Estimates, from a fitted model

Columns: ML-estimated volume per atom [Å³]; ML-estimated formation enthalpy [eV/atom]; ML-estimated total thermal conductivity [W/(m K)]
Cr3Sb2Rh2O14, 10.42, -1.65, 10.7
Ba2VClO4, 19.25, -3.02, 1.99
YAgGe, 20.4, -0.70, 2.44
Na2Lu2Hf3O10, 12.75, -3.51, 2.43
Ca2ZnSi2S7, 21.9, -1.42, 1.39
BiZn2O2(AsO4), 13.13, -1.58, 1.79
SmMnS2ClO6, 15.17, -2.11, 1.68
CsSmMgTe3, 37.8, -1.43, 0.78